Learned estimates of DFT results for known or invented materials (not first-principles results)

Crystal  Symmetry  Functional  Plasma frequency [eV]
Sc2CoFe  P4/mmm  ML-r2SCAN  4.3
Bi<sub>2</sub>In<sub>3</sub>Ba<sub>9</sub>O<sub>10</sub>  P-3m1, No. 164  ML-r2SCAN  1.3